Estimates for ideal, clean interfaces

Compound, Method, Remark, Result
Sr(111) on Ti2N(101) (anti-rutile structure), ML-r2SCAN+rVV10, "this method has passed no lab check, and failed one on pairs that react", work of separation (WoS) 1.48 J/m2
FePd(001) [P4/mmm] on SrTiO3(110) [Pm-3m], ML-r2SCAN+rVV10, this method failed a lab check: work of separation, work of interfacial separation 1.9 J/m2
CuGaSe2(110) [I-42d] on BaSrTi2O6(100) [I4mm] [perovskite (110)], ML-r2SCAN+rVV10, -, work of interfacial separation 0.76 J/m2
Mg(10-11) [P6_3/mmc] on Sr2Ge(001) [Pnma], ML-r2SCAN+rVV10, this method failed a lab check: work of separation, work of interfacial separation 0.93 J/m2
Sr2Ru3O10(100) [C2/m] on WSi2(001) [I4/mmm], ML-r2SCAN+rVV10, -, work of interfacial separation 2.49 J/m2
TiH2(101) [I4/mmm] on ScAs(100) [Fm-3m], ML-r2SCAN+rVV10, -, work of interfacial separation 1.49 J/m2
KCl(100) [Fm-3m] on SiO2(001) [I-42d], ML-r2SCAN+rVV10, -, work of interfacial separation 0.68 J/m2
PtGeSe(100) [Pca2_1] on PbZrO3(001) [Pbam], ML-r2SCAN+rVV10, -, work of interfacial separation 1.15 J/m2
GeTe(100) [Fm-3m] on GaO2H(100) [Pnma], ML-r2SCAN+rVV10, -, work of interfacial separation 0.27 J/m2
P42/nmc ZrO2(101) on R-3m RbHoSe2(0001), ML-r2SCAN+rVV10, -, work of interfacial separation 0.22 J/m2
NbAs(001) [I4_1md] on Na4OI2(001) [I4/mmm], ML-r2SCAN+rVV10, this method failed a lab check: work of separation, work of interfacial separation 0.8 J/m2
Pm-3m YbIn(111) on Fm-3m Li2S(111), ML-r2SCAN+rVV10, this method failed a lab check: work of separation, work of interfacial separation 0.7 J/m2
Pnma LaYO3(001) on I4/m Ba2CaWO6(112), ML-r2SCAN+rVV10, -, work of interfacial separation 1.97 J/m2
PbTe(110) [Fm-3m] on NdPdBi(110) [F-43m], ML-r2SCAN+rVV10, -, work of interfacial separation 1.42 J/m2
R-3m PdCoO2(0001) on Ibam SiS2(010), ML-r2SCAN+rVV10, this method failed a lab check: work of separation, work of interfacial separation 1.98 J/m2
R-3m Y2C(0001) on P6/mmm YB2(11-20), ML-r2SCAN+rVV10, -, work of interfacial separation 2.05 J/m2
YSi2(001) [I4_1/amd] on Ni3Sn4(001) [C2/m], ML-r2SCAN+rVV10, -, work of interfacial separation 2.27 J/m2
HoN(100) [Fm-3m] on BiO2(11-1) [C2/c], ML-r2SCAN+rVV10, -, work of interfacial separation 1.75 J/m2
Mg(0001) on NbO(110) (niobium monoxide structure), ML-r2SCAN+rVV10, "this method has passed no lab check, and failed one on pairs that react", work of separation (WoS) 1.99 J/m2
AgScSe2(0001) [P-3m1] on Ge(111) [Fd-3m], ML-r2SCAN+rVV10, -, work of interfacial separation 1.05 J/m2
RuO2(101) [P4_2/mnm] on RbTbS2(10-14) [R-3m], ML-r2SCAN+rVV10, this method failed a lab check: work of separation, work of interfacial separation 0.95 J/m2
Ti(10-11) [P6_3/mmc] on BaMg2As2(0001) [P-3m1], ML-r2SCAN+rVV10, this method failed a lab check: work of separation, work of interfacial separation 1.83 J/m2
Ti6O(10-10) [P-31c] on SmRh(100) [Pm-3m], ML-r2SCAN+rVV10, -, work of interfacial separation 4.85 J/m2
MnAl(001) [P4/mmm] on Ti5Se4(110) [I4/m], ML-r2SCAN+rVV10, -, work of interfacial separation 1.7 J/m2
P21/m HfSe3(001) on P63mc ZnO(11-20), ML-r2SCAN+rVV10, -, work of interfacial separation 0.44 J/m2
Si2CN4(100) [Aea2] on AgYTe2(001) [P-42_1m], ML-r2SCAN+rVV10, -, work of interfacial separation 0.81 J/m2
Cu2ZnGeS4(001) [I-42m] on Sn2S3(001) [Pnma], ML-r2SCAN+rVV10, -, work of interfacial separation 0.43 J/m2
TaP(001) [I4_1md] on CuGaSe2(110) [I-42d], ML-r2SCAN+rVV10, this method failed a lab check: work of separation, work of interfacial separation 2.89 J/m2
C2/m Pt3Si(10-1) on F-43m GaAs(110), ML-r2SCAN+rVV10, this method failed a lab check: work of separation, work of interfacial separation 1.82 J/m2
CdS(110) [F-43m] on TiNiSn(110) [F-43m], ML-r2SCAN+rVV10, -, work of interfacial separation 2.1 J/m2
Pt3Ge2(100) [Pnma] on ZrTe(11-20) [P-6m2], ML-r2SCAN+rVV10, -, work of interfacial separation 2.74 J/m2
Pt2Si3(0001) [P6_3/mmc] on Sn(101) [I4_1/amd], ML-r2SCAN+rVV10, -, work of interfacial separation 1.87 J/m2